GST-147 [P-3m1], Ge vacancy (V<sub>Ge</sub>) diffusion, ion charge: 2, path: the easiest | ML-HSE06 on a learned potential's paths | migration barrier: 1.59 eV
a-HfO<sub>2</sub> covered by Pd<sub>3</sub>Au | ML-r²SCAN (remark: a learned potential made the glass; this method failed a lab check) | effective work function: 4.95 eV
LaCuZn11 [C2/m] | ML-r²SCAN | estimated band gap: 0.00 eV
melt-quenched amorphous GaSiTeSe (atomic ratio Ga:Si:Te:Se = 7:12:66:15) | an ML model of a learned potential | density: 4.93 g/cm³
BiCrGeO5 [P2/c] | ML-r2SCAN+U | bulk modulus: 148 GPa
a-SiO<sub>2</sub> covered by Mo<sub>3</sub>Ca | ML-r²SCAN (remark: a learned potential made the glass; this method failed a lab check) | effective work function: 3.08 eV
HgInSn3Bi [P-6], (10-10) surface | ML-LDA | surface energy: 0.49 J/m2
K<sub>3</sub>La<sub>4</sub>YZrPbO<sub>13</sub> [C2/c] | ML-r²SCAN | estimated band gap: 2.71 eV
Co<sub>2</sub>AlSi<sub>2</sub>(01-11)/Cu(100) junction | ML-r2SCAN+rVV10 (remark: this method failed a lab check) | work of separation: 3.04 J/m²
Fm-3m Cu(111) on R3m InSe(0001) | ML-r2SCAN+rVV10 with HSE06 band edges (remark: this method failed a lab check) | electron barrier: -0.14 eV
MgPd [Pm-3m], (100) surface plane | ML-RPBE | adsorption energy of CO by RPBE: -0.80 eV
WN(0001) on an AlN(10-10) substrate | ML-r2SCAN+rVV10 with HSE06 band edges (remark: this method failed a lab check) | electron barrier: 2.68 eV